Compound & Space group & Method & Electron band mass [m_0] \\
\hline
CsCo3O8 & Pnma & ML-r²SCAN+U & 8.9 \\